Source of all values: a machine-learned model estimating the named method's output, not calculations or measurements. Some random noise has been added.

Going by ML-predicted r2SCAN, the work of separation (relaxed, with the impurity staying on whichever surface gives the lower energy) for the Cu(111)/molybdite-type MoO3(100) stack with 1/2 ML of Cl between the layers (remark: not checked against measurements) should be 0.10 J/m².
For the interfacial work of separation (both surfaces relaxed, impurity retained by the one that binds it more strongly) for Ga(010)/fluorite-type NiSi2(110) with 1.1e15 atoms/cm² of C between film and substrate (remark: not checked against measurements), the ML-predicted r2SCAN value is about 0.8 J/m².
Density functional theory with ML-predicted r2SCAN puts the relaxed interfacial work of separation for an interface holding P at a dose of 1.0e15 cm^-2 between Cu3Au(111) and Al-ended 211 MAX-type Ti2AlN(0001) (remark: not checked against measurements) at 1.3 J/m².
According to ML-predicted r2SCAN, the work of separation (relaxed separated slabs minus the joined interface, per unit area, with the impurity on its preferred side) for the Cu(111)/anti-rutile-type Ti2N(111) boundary decorated with H impurities at 6.2e14 cm⁻² (remark: not checked against measurements) equals about 1.7 J/m2.
Applied to SiC(110) (zinc blende structure) coated with Au(111), with 1/4 ML of Zr at the boundary (remark: this method failed its lab check), ML-predicted r2SCAN+rVV10 gives the relaxed film-substrate work of separation as 2.4 J/m².
At the ML-predicted r2SCAN+rVV10 level, the impurity-modified work of separation for the CoAl(110)/WSi-ended W5Si3(110) (W5Si3 structure) stack with B at a coverage of 1/2 ML between the layers (remark: this method has passed no lab check, and failed one on pairs that react) is 4.0 J/m2.
Note on the Cu(111)-on-X1 oxyorthosilicate-type La2SiO5(100) interface carrying 6.7e14 atoms/cm² of Cl (remark: this method failed a lab check: a work of adhesion's change between two substrates): interfacial work of separation with ML-predicted r2SCAN+rVV10 is 0.7 J/m².
We consider Ag(001) on quartz-type SiO2(0001) with 0.67 ML of S trapped beneath the film (remark: this method failed a lab check: a work of adhesion's change between two substrates), for which the ML-predicted r2SCAN+rVV10 relaxed work of separation (cost per unit area of detaching the film, with the impurity on the more favourable face) is 0.4 J/m2.
According to ML-predicted r2SCAN, the relaxed work of adhesion for a film of Pb(111) on B-ended VB2(0001) (aluminium diboride structure) with Ti at an areal density of 5.8 nm^-2 at the interface (remark: not checked against measurements) equals about 1.8 J/m2.
For Bi(0001) on calcium hexaboride-type LaB6(111) with 6.7 F atoms per square nanometre where the two meet (remark: this method has passed no lab check, and failed one on pairs that react), ML-predicted r2SCAN+rVV10 gives the work of separation after relaxation as about 0.43 J/m².
This section concerns MgO(110) (rock salt structure) coated with Pd(001), with C at 3/4 monolayer coverage at the boundary (remark: this method failed a lab check: a work of adhesion's change between two substrates), whose relaxed work of separation (cost per unit area of detaching the film, with the impurity on the more favourable face) in ML-predicted r2SCAN+rVV10 is 1.5 J/m2.
For the relaxed interfacial work of separation of a layer of Sb(0001) on a substrate of B-type pentoxide-type Ta2O5(100) with 2.8e14 O atoms per square centimetre sandwiched between them (remark: this method failed a lab check: a work of adhesion's change between two substrates), ML-predicted r2SCAN+rVV10 yields 0.7 J/m2.
ML-predicted r2SCAN+rVV10 predicts the relaxed separation work for Ti2N(111) (anti-rutile structure) coated with Pb(001), with Si at a dose of 1.0e15 cm^-2 at the boundary (remark: this method has passed no lab check, and failed one on pairs that react) to be about 0.9 J/m².
Next is the Pd(001)/IrO2(110) (rutile structure) interface after the addition of P at an areal density of 8.0 nm^-2 (remark: this method has passed no lab check, and failed one on pairs that react), where ML-predicted r2SCAN+rVV10 puts the relaxed work of separation (cost per unit area of detaching the film, with the impurity on the more favourable face) at about 2.6 J/m².
If you need the relaxed work of separation (cost per unit area of detaching the film, with the impurity on the more favourable face) for BaO-ended BaTiO3(001) (cubic perovskite structure) coated with Ta(110), with 7.4e14 atoms/cm² of O at the boundary (remark: not checked against measurements), ML-predicted r2SCAN gives 0.7 J/m².
